Estimates from a network trained on simulations for real and hypothetical materials:

When melt-quenched amorphous Al0.34Te0.52Se0.14 is calculated with ML-r²SCAN+rVV10 (remark: a learned potential made the glass), the modulus of elasticity is 26.7 GPa. When orthorhombic Ca2Zn2Al (space group No. 63) is calculated with ML-r²SCAN+rVV10, the rigidity modulus is 27.6 GPa.